Predictions of a model fitted to DFT for materials that may not exist (not simulated directly).

| formula | symmetry | case | theory | remark | formation energy with Fermi level at valence band top (charge -1) [eV] |
|---|---|---|---|---|---|
| bismuth gallium telluride BiGaTe | Cm, no. 8 | Te-site N (N(Te)), in the growth that favours it most | ML-r2SCAN+rVV10 with HSE06 band edges | further charges may be stable | 2.94 |